Rough figures, taken from calculations and perturbed at random

{"formula": "monoclinic hafnium(IV) oxide", "case": "lanthanum-for-hafnium substitution complexed with the fluorine interstitial (La_Hf–Fᵢ)", "xc": "approximate hybrid DFT (HSE06)", "remark": "the host may rearrange around La_Hf–F_i(+1); a lower state of La_Hf–F_i(+1) may be missing; the host may rearrange around La_Hf(+2); F_i(+1) can rearrange into a lower defect; F_i can rearrange into a lower defect", "binding energy (positive if they attract) (Fermi level at the host's own trapped hole's level) [eV]": 1.8}
{"formula": "zinc blende carborundum", "case": "carbon divacancy (Va_C–Va_C)", "xc": "approximate hybrid DFT (HSE06)", "binding energy (positive if they attract) (between neutral defects) [eV]": 1.44}
{"formula": "wurtzite GaN", "sg": "P63mc", "case": "Ca on Ga's site next to Mn on Ga's site", "xc": "approximate hybrid DFT (HSE06)", "transition level above valence band (+1/0) [eV]": 0.93}